# A fitted model's guesses for possibly hypothetical materials

We ran ML-r2SCAN with HSE06 band edges on a CuTe/AlSb (001) Schottky junction (remark: this method failed a lab check) and found that its n-type Schottky barrier height is 1.02 eV.

We ran ML-r2SCAN with hybrid band edges on Ga$_{0.8}$Sc$_{0.2}$O$_{1.5}$ on an InP substrate (remark: a learned potential made the glass; this method failed a lab check) and found that its CBO (Ga$_{0.8}$Sc$_{0.2}$O$_{1.5}$ relative to InP) is 0.97 eV.

We ran ML-r2SCAN meta-GGA on C1 Mn1 Sn1 Y2 (P4/mmm) and found that its ω$_{p}$ is 2.72 eV.

We ran ML-HSE06 + SOC on Ge0.96875Sn0.03125/AlAs0.375P0.625 on GaAs(110) (remark: this method failed a lab check) and found that its conduction band discontinuity ΔE$_{c}$ (positive if higher in AlAs$_{0.375}$P$_{0.625}$) is -0.12 eV.

We ran ML-DD-RSH-CAM with spin-orbit coupling on Ca2ScTaO6 (P21/c) and found that its predicted VBM–CBM gap is 6.83 eV.

We ran ML-r2SCAN, quasi-harmonic to first order on gamma-dimagnesium silicate and found that its average linear CTE at 300 K (r2SCAN) is 6.7 ppm/K.

When a (10$\bar{1}$0) slab of Ge4 Sr1 (P$\bar{3}$m1) is calculated with ML-DFT-LDA, the γ$_{surf}$ is 0.79 J/m2.

We ran an ML model of a learned potential on amorphous (MgO)$_{0.667}$(Al$_{2}$O$_{3}$)$_{0.173}$(Ta$_{2}$O$_{5}$)$_{0.16}$ and found that its dens. is 4.78 g/cm^3.

When interstitial Ni in Mg2Sn3O8 (P63mc) is calculated with an ML model of the study of a defect (r2SCAN, against HSE06's band edges) (remark: further charges may be stable), the defect formation energy at mid-gap under the most favorable growth conditions is -0.74 eV.

We ran ML-r2SCAN+rVV10 on the (311) surface of CsScPo2 (Pbam) and found that its ionization potential is 4.11 eV.

We ran ML-r2SCAN+rVV10 on C$_{7}$H$_{4}$AgNO$_{2}$S$_{2}$ (P2$_{1}$/c) and found that its conduction-band effective mass is 4.5 m_0.

When Ba$_{0.9}$Er$_{0.1}$O$_{1.05}$ on a 4H-SiC substrate is calculated with ML-r2SCAN with hybrid band edges (remark: a learned potential made the glass; this method failed a lab check; 4f levels left out), the CBO (Ba$_{0.9}$Er$_{0.1}$O$_{1.05}$ relative to 4H-SiC) is -0.51 eV.